At the ML-r²SCAN, quasi-harmonic to first order level, Li₂PrHf₂ScO₈ (I-4) shows an average linear CTE at 300 K (r2SCAN) of 11 10⁻⁶/K.